At the ML-r²SCAN level, Zn2ZrO4 [P4322, #95] shows a m_h of 3.2 mₑ.
At the ML-r2SCAN, averaged at 300 K, over all directions level, GaScS3 [Pna21] shows a direction-averaged hole mass of 1.7 mₑ.
At the ML-r2SCAN+rVV10 level, Na9Ca4Sb3Pb2S18 [Pnma, #62] shows a m_h of 2.3 mₑ.
According to ML-r2SCAN+rVV10, YAg5Te4 [Immm, #71] has a m_h of 0.30 mₑ.